Machine-learning estimates, not calculations

| Crystal | Symmetry | Case | Functional | Result |
|---|---|---|---|---|
| zircon (ZrSiO4) | - | F substituting for O in the first coordination shell of the Mn_i defect | ML-HSE06 | charge-conserving binding energy for F_O(+1) + Mn_i(+2) → F_O–Mn_i(+3) -0.63 eV |
| quartz (SiO2) | P3221 | P_O-Zr_Si pair | ML-HSE06 | pair binding energy at total charge +3 2.52 eV |